# Learned estimates of DFT results for possibly hypothetical materials (not calculations)

Task: estimate the ML-DFT (r2SCAN) result for PdBa2H4 in P1.
Answer: vibrational free energy at 200 K 70.9 meV/atom

Task: estimate the ML-DFT (r2SCAN) result for TiAc2O5 in Pnma.
Answer: vibrational free energy at 200 K 40.6 meV/atom

Task: estimate the ML-DFT (r2SCAN) result for BSb in P63mc.
Answer: vibrational free energy at 200 K 56.1 meV/atom

Task: estimate the ML-DFT (r2SCAN) result for RuScCa2O6 in I4/m.
Answer: vibrational free energy at 200 K 53.9 meV/atom

Task: estimate the ML-r2SCAN+rVV10 result for ordered BaTe0.25S0.75 in R-3m.
Answer: vibrational free energy at 200 K -11.8 meV/atom

Q: What does ML-DFT (r2SCAN) give for Tm2BaO4 in Pnma?
A: The vibrational free energy at 200 K is 35.5 meV/atom.

Task: estimate the ML-DFT (r2SCAN) result for GdMnB4 in Pbam.
Answer: vibrational free energy at 200 K 80.2 meV/atom

Task: estimate the ML-DFT (r2SCAN) result for GaZr5Sb3 in P6_3/mcm.
Answer: vibrational free energy at 200 K 5.5 meV/atom

Q: What does ML-DFT (r2SCAN) give for nickel(II) telluride in P6_3/mmc?
A: The vibrational free energy at 200 K is -6.8 meV/atom.

Q: What does ML-r2SCAN+rVV10 give for lead(IV) sulfide in P6_3mc?
A: The vibrational free energy at 200 K is 1.4 meV/atom.

Task: estimate the ML-DFT (r2SCAN) result for ordered Mg2.5Zn2.5Ge2BiTe in Cmce.
Answer: vibrational free energy at 200 K -3.2 meV/atom

Q: What does ML-DFT (r2SCAN) give for TaCdO3F in P-1?
A: The vibrational free energy at 200 K is 44.1 meV/atom.

Q: What does ML-r2SCAN+rVV10 give for ordered InTe0.5S0.5 in P3m1?
A: The vibrational free energy at 200 K is -10.7 meV/atom.

Q: What does ML-DFT (r2SCAN) give for GaInO3 in P63cm?
A: The vibrational free energy at 200 K is 56.5 meV/atom.

Task: estimate the ML-DFT (r2SCAN) result for Ir2Hf3 in P4/mbm.
Answer: vibrational free energy at 200 K -14.3 meV/atom

Q: What does ML-DFT (r2SCAN) give for MoO3 in Pc?
A: The vibrational free energy at 200 K is 65.7 meV/atom.